crystal & space group & system & functional & remark & result \\
\hline
Zn0.375Cd0.625Se/InP on InP(110) & - & - & ML-HSE06 with spin–orbit coupling & this method failed a lab check & conduction-band offset (InP minus Zn$_{0.375}$Cd$_{0.625}$Se) 0.1 eV \\
In$_{0.3125}$Ga$_{0.6875}$As$_{0.75}$Sb$_{0.25}$/AlAs interface, (110) orientation, at the in-plane lattice constant of Ge & - & - & ML-HSE06 with spin–orbit coupling & this method failed a lab check & valence-band offset (In$_{0.3125}$Ga$_{0.6875}$As$_{0.75}$Sb$_{0.25}$ minus AlAs) 1.1 eV \\
orthorhombic Co$_{2}$Si (101)/trigonal CdAs$_{2}$O$_{6}$ (10$\bar{1}$2) interface & - & - & ML-r2SCAN+rVV10 with HSE06 band edges & this method failed a lab check & electron barrier height 0.5 eV \\
LiF (110) (rock salt type) covered by Sr (001) & - & - & ML-r2SCAN+rVV10 & this method failed a lab check & ideal work of separation 0.4 J/m² \\
Sr$_{6}$Ga$_{5}$N (strontium gallium nitride) & No. 167 & (0001) surface & ML-r2SCAN & - & E$_{ads}$(F) from r2SCAN -3.0 eV \\
BAsO$_{3}$ & No. 14 & As$_{\mathrm{i}}$ defect & ML-r2SCAN+rVV10 with HSE06 band edges & further charges may be stable & (0/−1) level relative to the valence band maximum 3.2 eV \\
omega-Hf & - & isolated Al solute atom & ML-r2SCAN & - & solution energy referenced to the solute's elemental chemical potential -0.5 eV \\
R-3m As(0001) on F-43m InP(111)B, fit 2 & - & - & ML-r2SCAN+rVV10 & this method failed a lab check & ideal work of separation 0.6 J/m² \\